# ML estimates for possibly hypothetical materials (not simulated directly)

AlAsGe2Si2 (P3m1, No. 156), antisite As on the Ge sublattice
functional: ML-HSE06
remark: further charges may be stable
transition level above valence band (+1/0): 1.06 eV

NASICON-type O24P6SrZr4, Nb-on-Zr substitution
functional: ML-HSE06
remark: further charges may be stable
transition level above valence band (+1/0): 3.96 eV